Machine-learning estimates, not calculations

ML-DFT-HSE06 run on diamond cubic Si, copper interstitial neighboring magnesium on a lattice site finished: binding energy E_b (Mg_Si⁰ + Cu_i⁺ ⇌ (Mg_Si-Cu_i)⁺, energy released on pairing) = 0.91 eV
ML-DFT-HSE06 run on 3C-SiC, substitutional germanium on the carbon site neighboring substitutional beryllium on the silicon site (remark: shallow levels aren't counted) finished: (2+/+) double donor level above the valence band = 0.14 eV
ML-predicted DFT-HSE06 run on baddeleyite (ZrO2), native oxygen interstitial neighboring substitutional gallium on the zirconium site (remark: shallow levels aren't counted) finished: (+/0) donor level above the valence band = 1.39 eV
surrogate DFT-HSE06 run on sapphire (Al2O3), nickel interstitial neighboring substitutional fluorine on the oxygen site finished: binding energy E_b (F_O⁺ + Ni_i⁰ ⇌ (F_O-Ni_i)⁺, energy released on pairing) = 0.39 eV
estimated DFT-HSE06 run on zinc-blende GaAs [F-43m], Zr on Ga's site next to a vacancy of Ga finished: binding energy E_b (Zr_Ga⁺ + V_Ga⁻ ⇌ (Zr_Ga-V_Ga)⁰, energy released on pairing) = 0.54 eV
ML-estimated DFT-HSE06 run on HfZrO4 [Pc], substitutional lanthanum on the hafnium site neighboring substitutional silver on the hafnium site, ordered arrangement of the alloy atoms finished: binding energy E_b (Fermi energy at the conduction band edge, energy released on pairing) = -0.23 eV
surrogate DFT-HSE06 run on o-HfO2 [Pca2_1], substitutional nitrogen on the oxygen site neighboring substitutional boron on the hafnium site (remark: shallow levels aren't counted) finished: (0/2-) transition level above the valence band = 2.56 eV
ML-estimated DFT-HSE06 run on zinc-blende InP [F-43m], hafnium diffusing interstitially, q = +1 finished: migration barrier = 1.55 eV
ML-predicted DFT-r2SCAN run on In2O3 [Ia-3], Se migration by the interstitial mechanism, bixbyite, charge 0 finished: migration barrier = 1.24 eV
ML-estimated DFT-r2SCAN run on wurtzite AlN [P6_3mc], phosphorus diffusing interstitially, q = +5 finished: migration barrier = 3.05 eV
ML-estimated DFT-HSE06 run on alpha-Ge, oxygen interstitial neighboring zinc on a lattice site (remark: shallow levels aren't counted) finished: (-/2-) double acceptor level above the valence band = 0.1 eV
ML-estimated DFT-r2SCAN run on La2O3 [P-3m1], Br migration by the interstitial mechanism, hexagonal, charge +1 finished: migration barrier = 1.01 eV
ML-estimated DFT-HSE06 run on C [Fd-3m], nickel interstitial neighboring nitrogen on a lattice site finished: binding energy E_b (N_C⁻ + Ni_i⁰ ⇌ (N_C-Ni_i)⁻, energy released on pairing) = 2.32 eV
ML-DFT-HSE06 run on zinc-blende AlAs [F-43m], antimony diffusing interstitially, q = +3 finished: migration barrier = 1.65 eV
surrogate DFT-HSE06 run on ZrSiO4 [I41/amd], Cl on O's site next to F on O's site finished: binding energy E_b (Fermi energy at the valence band edge, energy released on pairing) = -0.09 eV